Surrogate-model predictions

| Compound | Symmetry | System | Theory | Migration barrier [eV] |
|---|---|---|---|---|
| GeO2 | P3121 | H migration by the interstitial mechanism, α-quartz, charge -1 | estimated HSE06 | 0.64 |
| YF₃ | Pnma | Zrᵢ migration, orthorhombic, +2 charge state | ML-predicted r2SCAN | 1.87 |
| ZrO2 | P42/nmc | Ta migration by the interstitial mechanism, tetragonal, charge +2 | ML-estimated r2SCAN | 2.1 |
| HfO₂ | Pca2₁ | Crᵢ migration, polar orthorhombic, +6 charge state | ML-r2SCAN | 2.23 |